Machine-learning estimates, not calculations

| compound | method | remark | interfacial work of separation [J m-2] |
|---|---|---|---|
| NbGe2(0001) on an InF3(0001) substrate | ML-r²SCAN+rVV10 | this method failed a lab check: work of separation | 1.16 |
| HfMo2(100) on an YAg(110) substrate | ML-r²SCAN+rVV10 | - | 3.28 |
| Tc(0001) on a Cs2PtC2(10-10) substrate | ML-r²SCAN+rVV10 | this method failed a lab check: work of separation | 0.68 |
| La(111) on a WSi2(101) (molybdenum disilicide structure) substrate | ML-r²SCAN+rVV10 | this method has passed no lab check, and failed one on pairs that react | 3.15 |
| Fd-3m ZnGa2O4(110) on Fm-3m CaS(100) | ML-r²SCAN+rVV10 | - | 1.02 |
| P-3m1 Ag2F(01-11) on R-3 Pd20Te7(01-12) | ML-r²SCAN+rVV10 | - | 1.55 |
| P63/mmc AlTi4N3(0001) on Cmcm InVO4(011) | ML-r²SCAN+rVV10 | this method failed a lab check: work of separation | 3.84 |
| FeNi(001) on a ScB2(11-20) substrate | ML-r²SCAN+rVV10 | - | 4.22 |
| Ce(111) on a W2C(111) (ζ-Fe2N structure) substrate | ML-r²SCAN+rVV10 | this method has passed no lab check, and failed one on pairs that react | 3.69 |
| Fd-3m YPt2(111) on Pm-3m LiTl(111) | ML-r²SCAN+rVV10 | - | 2.08 |
| RuO2(110) on a Mo(110) substrate | ML-r²SCAN+rVV10 | - | 3.92 |
| Zr2Ni(101) on a Nb3Si(100) substrate | ML-r²SCAN+rVV10 | - | 3.81 |
| Pm-3n Mo3Ge(100) on Fm-3m LaMg3(100) | ML-r²SCAN+rVV10 | - | 2.56 |
| InAs(110) on a TbNiSb(110) substrate | ML-r²SCAN+rVV10 | - | 1.63 |
| NbIr3(100) on a ScPdSb(100) substrate | ML-r²SCAN+rVV10 | this method failed a lab check: work of separation | 3.52 |
| BaPd(010) on a LiNbO3(11-20) substrate | ML-r²SCAN+rVV10 | this method failed a lab check: work of separation | 1.18 |
| Co2MnGa(100) on an Al(110) substrate | ML-r²SCAN+rVV10 | - | 4 |
| V2AlC(0001) on a Zr(0001) substrate | ML-r²SCAN+rVV10 | - | 4.45 |
| Al4C3(0001) on a FeGa3(111) substrate | ML-r²SCAN+rVV10 | - | 1.24 |
| NbPd3(112) on a TiSi2(001) (Fddd) substrate | ML-r²SCAN+rVV10 | - | 4 |
| Hf(0001) on a Na2O(111) (antifluorite structure) substrate | ML-r²SCAN+rVV10 | this method failed a lab check: a work of adhesion's change between two substrates | 0.62 |
| I4/mcm Fe2B(101) on R-3m NiBr2(0001) | ML-r²SCAN+rVV10 | this method failed a lab check: work of separation | 0.28 |
| HoTe(100) on a VP(10-10) substrate | ML-r²SCAN+rVV10 | - | 1.43 |
| TiGe2(010) on a TaB(001) substrate | ML-r²SCAN+rVV10 | - | 3.53 |